Rough figures, taken from calculations and perturbed at random

monoclinic InGaZnO₄ (P2/m), Si–vacancy complex (SiGa–VIn), an ordered alloy / approximate HSE06 (remark: Si_Ga–v_In(+1) can rearrange into a lower defect; the host may rearrange around Si_Ga–v_In(+1); Si_Ga–v_In can rearrange into a lower defect) / transition level (1+/1−) above E_v: 0.87 eV
anatase TiO₂, Auᵢ migration, q = +3 / approximate HSE06 / 3D migration energy barrier E_m: 1.77 eV
GaN, C–Cd complex (CGa–CdGa) / approximate HSE06 / donor level (1+/0) below E_c: 1.86 eV
Al, diffusion of Al-site W via Al vacancies / approximate r²SCAN / 3D migration energy barrier E_m: 3.22 eV
monoclinic HfO₂ (P2₁/c), Lu–Sn complex (LuHf–SnHf) / approximate HSE06 / donor level (1+/0) above E_v: -0.03 eV
hexagonal La₂O₃, Snᵢ migration, q = 0 / approximate HSE06 / (0 0 1) in-plane migration barrier: 0.59 eV
antiferrodistortive SrTiO₃, Fe–vacancy complex (FeTi–VO) / approximate HSE06 (remark: sensitive to the host's soft mode; the perfect host can distort, which the reference lacks) / transition level (4+/3+) below E_c: 2.78 eV
Si, S–Sn complex (SSi–SnSi) / approximate HSE06 / pair binding energy for Fermi level at the valence band maximum (positive = bound): 0.17 eV
zircon-type ZrSiO₄, Gaᵢ migration, q = +3 / approximate HSE06 / migration energy barrier along the [0 0 1] direction: 0.51 eV
SiC (F-43m), Li migration by the interstitial mechanism, 3C, charge +1 / approximate HSE06 / 3D migration energy barrier E_m: 1.48 eV
alpha-quartz SiO2 (P3221), Ge on Si's site next to S on O's site / approximate HSE06 / donor level (1+/0) above E_v: 1.03 eV
alpha-Al₂O₃, F–N complex (FO–NO) / approximate HSE06 (remark: F_O–N_O(+4) may not be converged; the host may rearrange around F_O–N_O(+4)) / pair binding energy for (F_O–N_O)⁴⁺ formed from F_O¹⁺ + N_O³⁺ (positive = bound): -1.15 eV
2H-WS₂ (P6₃/mmc), C–C complex (CS–CS) / approximate HSE06 / pair binding energy for (C_S–C_S)⁰ formed from C_S⁰ + C_S⁰ (positive = bound): 0.52 eV
cubic Y2O3 (Ia-3), Ca on Y's site next to Hf on Y's site / approximate HSE06 / pair binding energy for Fermi level in the middle of the gap (positive = bound): 0.47 eV
rhombohedral LaAlO₃ (R3̄c), Ca–Sr complex (CaLa–SrLa) / approximate HSE06 / acceptor level (0/1−) above E_v: 0.65 eV
hexagonal BN, Al–Al complex (AlB–AlB) / approximate HSE06 (remark: Al_B–Al_B(0) has rearranged away from the named sites) / pair binding energy for neutral defects (positive = bound): 0.48 eV